Estimates from a network trained on simulations for known or invented materials (not simulated directly)

an ML model of the study of adsorption in HSE06 (starting from r2SCAN's structures) run on Fe3Ir13 (Amm2), (111) surface finished: energy of adsorption of CO from the Heyd–Scuseria–Ernzerhof (HSE06) functional = -2.3 eV
ML-RPBE run on MnGa (Pm-3m, #221), (110)-oriented surface finished: energy of adsorption of OH (GGA-RPBE) = -0.1 eV
an ML model of the study of adsorption in HSE06+D4 (starting from r2SCAN's structures) run on BaZn(CN2)2 (Pbca, #61), (100)-oriented surface finished: H* adsorption energy ΔE_ads (hybrid DFT, HSE06+D4) = 1.1 eV
an ML model of the study of adsorption in HSE06+D4 (starting from r2SCAN's structures) run on InHfTaO6 (P42nm, #102), (110)-oriented surface finished: CO adsorption energy (HSE06+D4) = -0.8 eV
ML-RPBE run on HoHfGe (P4/nmm, #129), (001)-oriented surface finished: energy of adsorption of OH (GGA-RPBE) = -1.6 eV
an ML model of the study of adsorption in HSE06 (starting from r2SCAN's structures) run on Cu2ZnSnS3Se (Cm, #8), (010)-oriented surface finished: ΔE_O* (HSE06) = 2.3 eV
an ML model of the study of adsorption in HSE06 (starting from r2SCAN+rVV10's structures) run on Ag2CdSiS4 (Pmn21), (010) surface finished: ΔE_S* (HSE06) = 1.2 eV
ML-r2SCAN meta-GGA run on NiPd3AlGe3 (Pm, #6), (011)-oriented surface finished: meta-GGA (r2SCAN) adsorption energy for *N = 0.6 eV
an ML model of the study of adsorption in HSE06 (starting from r2SCAN's structures) run on ScGaO3 (C2/m, #12), (100)-oriented surface finished: ΔE_O* (HSE06) = 3.7 eV
ML-RPBE run on NiAl9 (P4/mmm, #123), (101)-oriented surface finished: C adsorption energy (RPBE) = 2.5 eV
ML-RPBE run on Li7Mo12S16 (P1, #1), (001)-oriented surface finished: C adsorption energy (RPBE) = 3.6 eV
ML-RPBE run on MgV4Te8 (F-43m, #216), (100)-oriented surface finished: O adsorption energy (RPBE) = 0.2 eV
ML-RPBE run on MgZn7As2 (I4/mmm, #139), (101)-oriented surface finished: energy of adsorption of CO (GGA-RPBE) = -0.3 eV
an ML model of the study of adsorption in HSE06 (starting from r2SCAN's structures) run on CoPt3 (Pm-3m, #221), (221)-oriented surface finished: energy of adsorption of NH2 from the Heyd–Scuseria–Ernzerhof (HSE06) functional = -0.1 eV
ML-RPBE run on KSc (R-3m, #166), (0001)-oriented surface finished: energy of adsorption of OH (GGA-RPBE) = -1.7 eV
an ML model of the study of adsorption in HSE06 (starting from r2SCAN's structures) run on Ni2Cu2Zn3Ge (P4/mmm), (110) surface finished: ΔE_Cl* (HSE06) = -1.0 eV
ML-RPBE run on MoSi2 (R-3m), (10-14) surface finished: Cl adsorption energy (RPBE) = -1.0 eV
ML-BEEF-vdW, on RPBE's structures run on BaY2O2 (I4/mmm, #139), (001)-oriented surface finished: BEEF-vdW-computed energy of adsorption for CH3 = 0.1 eV
an ML model of the study of adsorption in HSE06+D4 (starting from r2SCAN's structures) run on Ta6Mo5Ga (Immm), (001) surface finished: H* adsorption energy ΔE_ads (hybrid DFT, HSE06+D4) = -1.2 eV
ML-RPBE run on LiCaFeCr2VO8 (C2/m), (010) surface finished: energy of adsorption of OH (GGA-RPBE) = -0.9 eV
an ML model of the study of adsorption in HSE06+D4 (starting from r2SCAN's structures) run on MgNi4Zn3 (I4/mmm), (301) surface finished: CO adsorption energy (HSE06+D4) = -2.2 eV
ML-RPBE run on Zr5Fe3 (P4/mmm, #123), (105)-oriented surface finished: N adsorption energy (RPBE) = -2.5 eV
an ML model of the study of adsorption in HSE06+D4 (starting from r2SCAN's structures) run on Ca2RuZn6 (P-3m1, #164), (0001)-oriented surface finished: NH3 adsorption energy (HSE06+D4) = -0.8 eV
an ML model of the study of adsorption in HSE06 (starting from r2SCAN's structures) run on Si4B2P (Pnma, #62), (100)-oriented surface finished: energy of adsorption of CO from the Heyd–Scuseria–Ernzerhof (HSE06) functional = -1.1 eV
an ML model of the study of adsorption in HSE06+D4 (starting from r2SCAN's structures) run on C7H10N2O5 (Cmc21, #36), (100)-oriented surface finished: F* adsorption energy ΔE_ads (hybrid DFT, HSE06+D4) = 1.1 eV
ML-r2SCAN meta-GGA run on Y10ZrScCuNi5 (P1, #1), (001)-oriented surface finished: OOH adsorption energy using the regularized-restored SCAN (r²SCAN) functional = 1.1 eV
ML-r2SCAN meta-GGA run on Mo4CrAs4 (I4/m, #87), (120)-oriented surface finished: meta-GGA (r2SCAN) adsorption energy for *S = -1.2 eV
an ML model of the study of adsorption in HSE06 (starting from r2SCAN's structures) run on SrMgCu2 (P63/mmc), (10-10) surface finished: energy of adsorption of H2O from the Heyd–Scuseria–Ernzerhof (HSE06) functional = -0.7 eV
an ML model of the study of adsorption in HSE06+D4 (starting from r2SCAN's structures) run on IrAl (Pm-3m, #221), (110)-oriented surface finished: H* adsorption energy ΔE_ads (hybrid DFT, HSE06+D4) = -0.9 eV
ML-RPBE run on FeCoMo2 (P4/mmm, #123), (100)-oriented surface finished: O adsorption energy (RPBE) = -1.4 eV
an ML model of the study of adsorption in HSE06 (starting from r2SCAN's structures) run on YMo2N5 (Pmmn, #59), (001)-oriented surface finished: ΔE_O* (HSE06) = 1.6 eV
ML-RPBE run on SrMg2Ba3 (P6/mmm, #191), (21-31)-oriented surface finished: O adsorption energy (RPBE) = -2.5 eV